# Output of a DFT surrogate for materials that may not exist (not simulated directly)

crystal & space group & case & theory & E$_{vac}$ − E$_{VBM}$ [eV] \\
\hline
Bi$_{2}$Se$_{5}$Te & P$\bar{1}$ & ($\bar{1}$11) slab & ML-r²SCAN & 5.4 \\